1. Mg2ZnTe3 (space group Imm2): ML-r2SCAN+rVV10 rigidity modulus 15.9 GPa
2. trinickel boride on a 6H-SiC(0001) substrate: ML-r2SCAN with HSE06 band edges (remark: this method failed a lab check) electron Schottky barrier 1.16 eV
3. thallium chromium fluoride Tl2Cr3F8 (space group P-1, #2): ML-r2SCAN+U+rVV10 and HSE06 ion-clamped dielectric constant 2.81
4. interface of Zn0.875Mg0.125Se0.9375Te0.0625 with Zn0.4375Cd0.5625S, pseudomorphic on InP(001): ML-HSE06 with spin–orbit coupling (remark: this method failed a lab check) band offset VBM(Zn0.875Mg0.125Se0.9375Te0.0625) − VBM(Zn0.4375Cd0.5625S) 0.55 eV
5. AlAsBePo (space group C2, #5): ML-r²SCAN static dielectric constant κ 10.8
6. La3ScGa4Ag8S16 (space group I-4), neutral S vacancy, S-rich: ML-r2SCAN+rVV10 E_f 2.34 eV
7. scheelite-type lutetium phosphate: ML-r²SCAN rigidity modulus 88 GPa
8. zinc(0001)/Zr-ended strontium zirconate (010) (orthorhombic perovskite type) interface: ML-r2SCAN+rVV10 with HSE06 band edges electron Schottky barrier 1.88 eV